Machine-learning estimates for possibly hypothetical materials.

[ML-r2SCAN with HSE06's shift] amorphous La44Ni44Al12 oxide (remark: a learned potential made the glass; this method failed a lab check): predicted Tauc gap = 4.2 eV
[ML-r2SCAN with HSE06's shift] amorphous TiZnOx (Ti:Zn = 76:24) (remark: a learned potential made the glass; this method failed a lab check): predicted Tauc gap = 4.0 eV
[ML-r2SCAN with HSE06's shift] amorphous B0.33Si0.29Ca0.2Ti0.18Ox (remark: a learned potential made the glass; this method failed a lab check): predicted Tauc gap = 4.6 eV
[ML-r2SCAN with HSE06's shift] amorphous Si-Al-Hf-O-N (cation ratio Si:Al:Hf = 37:32:31, N/(N+O) = 0.18) (remark: a learned potential made the glass; this method failed a lab check): predicted Tauc gap = 4.8 eV
[ML-r2SCAN with HSE06's shift] amorphous Ge–Sb–Se (51 at.% Ge, 17 at.% Sb and 32 at.% Se) (remark: a learned potential made the glass; this method failed a lab check): predicted Tauc gap = 0.4 eV
[ML-r2SCAN with HSE06's shift] amorphous In5Se45Te50 (remark: a learned potential made the glass; this method failed a lab check): predicted Tauc gap = 0.7 eV
[ML-r2SCAN with HSE06's shift] amorphous La12Nb11Ba50Se27 (remark: a learned potential made the glass; this method failed a lab check): predicted Tauc gap = 2.1 eV
[ML-r2SCAN with HSE06's shift] amorphous Al0.67P0.33Ox (remark: a learned potential made the glass; this method failed a lab check): predicted Tauc gap = 6.6 eV